## Pd<sub>3</sub>Ca [Pm-3m], (210) facet
ML-r2SCAN results
vacuum work function: 3.64 eV

## Pd<sub>2</sub>Sb [Pnma], (210) facet
an ML model of the study of adsorption in HSE06 (starting from r2SCAN's structures) results
HSE06 ΔE<sub>ads</sub>(O): 1.79 eV

## MgSr<sub>3</sub>Br<sub>6</sub>O [P6<sub>3</sub>mc]
ML-r2SCAN results
ε(0): 9.0

## ZnRu<sub>2</sub>Sr<sub>2</sub> [Immm]
ML-r2SCAN results
formation energy from the elements: -0.02 eV per atom

## Au<sub>2</sub>Sr<sub>8</sub>N [C2/m]
ML-r2SCAN results
room-temperature resistivity: 52 μΩ·cm

## Ga<sub>0.15</sub>As<sub>0.77</sub>Sb<sub>0.08</sub> glass
ML-HSE06 results
remark: a learned potential made the glass
predicted electronic gap not counting tail states: 1.70 eV

## Ga<sub>2</sub>AuPdSr [I-4m2]
ML-r2SCAN results
plasma frequency: 5.59 eV

## LaAg3Au [P21/m], (210) surface
ML-r2SCAN results
surface energy per unit area: 0.90 J/m²

## KNbO<sub>3</sub>/SrZr<sub>0.25</sub>Hf<sub>0.75</sub>O<sub>3</sub> heterojunction, (001) orientation, at the in-plane lattice constant of SrHfO<sub>3</sub>
an ML model of a dielectric-dependent hybrid with spin–orbit coupling results
remark: this method failed a lab check
valence-band edge of KNbO<sub>3</sub> above that of SrZr<sub>0.25</sub>Hf<sub>0.75</sub>O<sub>3</sub>: 0.75 eV

## ordered CsK<sub>0.75</sub>Li<sub>0.25</sub>InBr<sub>3</sub> [P-1]
ML-r2SCAN+rVV10 results
hole effective mass: 4.8 m_e

## monolayer MoSi<sub>2</sub>N<sub>4</sub>/NbS<sub>2</sub>
ML-r2SCAN+rVV10 with HSE06 band edges results
remark: this method failed a lab check
Schottky barrier height for electrons: 2.00 eV

## La<sub>5</sub>RaSi<sub>12</sub> [P3]
ML-r2SCAN results
predicted band gap E<sub>g</sub>: 0.00 eV

## Fe<sub>4</sub>HfTe<sub>3</sub>O<sub>12</sub> [P6<sub>3</sub>/mmc]
ML-r2SCAN results
predicted band gap E<sub>g</sub>: 0.58 eV

## V<sub>2</sub>Al<sub>2</sub>O<sub>7</sub> [C2/c]
ML-r2SCAN+U+rVV10 results
predicted band gap E<sub>g</sub>: 0.82 eV

## Ga<sub>8</sub>Ni<sub>3</sub> [C2/c], (20-1) facet
ML-r2SCAN results
vacuum work function: 4.37 eV

## ordered Mg<sub>0.125</sub>Cd<sub>0.875</sub>SiN<sub>2</sub> [P1]
ML-HSE06 results
predicted band gap E<sub>g</sub>: 3.02 eV

## La<sub>4</sub>Sb<sub>6</sub>Pd<sub>8</sub>PtAu [Amm2]
ML-r2SCAN results
predicted band gap E<sub>g</sub>: 0.00 eV

## BaGeTeO6 [P312], Cl on O's site, in the growth that favours it most
ML-r2SCAN with HSE06 band edges results
remark: further charges may be stable
formation energy with the Fermi level at midgap: 1.53 eV

## β-Al<sub>0.75</sub>In<sub>0.5</sub>Ga<sub>0.75</sub>O<sub>3</sub>/β-(Al<sub>0.125</sub>Ga<sub>0.875</sub>)<sub>2</sub>O<sub>3</sub> heterojunction, (−201) orientation, at the in-plane lattice constant of β-AlGaO<sub>3</sub>
an ML model of a dielectric-dependent hybrid with spin–orbit coupling results
remark: this method failed a lab check
valence-band edge of β-Al<sub>0.75</sub>In<sub>0.5</sub>Ga<sub>0.75</sub>O<sub>3</sub> above that of β-Al<sub>0.25</sub>Ga<sub>1.75</sub>O<sub>3</sub>: 0.39 eV

## a-Al<sub>2</sub>O<sub>3</sub> with an AlPb overlayer, with 4.5 interfacial O atoms per nm²
ML-r2SCAN results
remark: a learned potential made the glass
ideal work of separation with unrelaxed surfaces: 2.44 J/m²

## XeIF<sub>7</sub> (112) [I4/m]/SrBiO<sub>3</sub> (010) [P2<sub>1</sub>/c]
ML-r2SCAN+rVV10 results
remark: this method failed a lab check
ideal work of separation: 1.13 J/m²

## AuSeO<sub>4</sub>·H<sub>2</sub>O [P-1]
ML-r2SCAN results
hole effective mass: 8.2 m_e

## TaWIr2B2 [Pmn21]
ML-r2SCAN results
shear modulus μ: 166 GPa

## ordered Ga<sub>0.75</sub>Al<sub>0.25</sub>N [P-43m], C-on-N substitution (C<sub>N</sub>)
ML-HSE06 results
remark: further charges may be stable
charge-state transition level (0/−) referenced to the VBM: 1.20 eV

## monolayer α-In2Se3 (tetrahedral In down) on TaSe2
ML-r2SCAN+rVV10 with HSE06 band edges results
remark: this method failed a lab check
Schottky barrier height for electrons: 1.29 eV

## BaSn2 [C2/m], (21-1) surface
ML-r2SCAN results
vacuum work function: 3.40 eV

## Ga<sub>2</sub>AgAu [I4/mmm]
ML-r2SCAN results
formation energy from the elements: 0.01 eV per atom

## CoAlSbO [P4/nmm]
ML-r2SCAN results
shear modulus μ: 30.2 GPa

## BeAl(HAsO<sub>4</sub>)(AsO<sub>4</sub>)·2H<sub>2</sub>O [P2<sub>1</sub>], (001) facet
ML-r2SCAN results
VBM depth below vacuum: 8.04 eV

## Fe<sub>0.77</sub>Mo<sub>0.11</sub>W<sub>0.09</sub>B<sub>0.03</sub> glass
ML-r2SCAN results
remark: a learned potential made the glass
material density: 9.34 g/cm3

## HfSiO<sub>4</sub> (100) [I4<sub>1</sub>/amd] grown on SiO<sub>2</sub> (101) [P4<sub>1</sub>2<sub>1</sub>2]
ML-r2SCAN+rVV10 with HSE06 band edges results
valence-band edge of HfSiO<sub>4</sub> above that of SiO<sub>2</sub>: 0.05 eV

## In<sub>4</sub>NiZn<sub>2</sub>Si<sub>2</sub> [I4/mmm]
ML-r2SCAN+rVV10 results
predicted band gap E<sub>g</sub>: 0.00 eV